Sc3AlC2 in P63/mmc, no. 194 / ML-DFT-r2SCAN / electrical resistivity at 300 K 29.5 μΩ·cm
Sc3As2O in Immm, no. 71 / ML-DFT-r2SCAN / electrical resistivity at 300 K 26.9 μΩ·cm
U3Si in Fm-3m, no. 225 / ML-DFT-PBEsol / electrical resistivity at 300 K 37.1 μΩ·cm
CaFe2P2 in R3, no. 146 / ML-DFT-r2SCAN / electrical resistivity at 300 K 84 μΩ·cm